Estimated by a model fitted to DFT

Crystal & Symmetry & Case & Functional & Remark & Result \\
\hline
Si3N4 & P63/m & iron migration by the interstitial mechanism, β-phase, charge +2 & ML-estimated r2SCAN & - & migration barrier 0.26 eV \\
BN & F-43m & complex formed by an In substitutional on B and vanadium at an interstitial site & estimated DFT-HSE06 & shallow levels aren't counted & transition level ε(+1/0) measured from the VBM 4.23 eV \\
monoclinic ZrO2 & - & Nb-on-Zr substitution and one Be atom in place of a host Zr atom side by side & ML-HSE06 & - & binding energy at E_F = the conduction band's bottom -0.18 eV \\
HfO2 & Pca21 & Cd on Hf's site next to interstitial Na & surrogate HSE06 & shallow levels aren't counted & 0/-1 level, VBM-referenced 0.92 eV \\